ML-r2SCAN+rVV10 gives amorphous (TiO2)0.78(Y2O3)0.22 (remark: a learned potential made the glass) a mass density ρ_m of 4.47 g/cc. ML-r²SCAN gives amorphous Ge65Al35 oxynitride with 34% N (remark: a learned potential made the glass) a formation energy per atom of -1.86 eV/atom.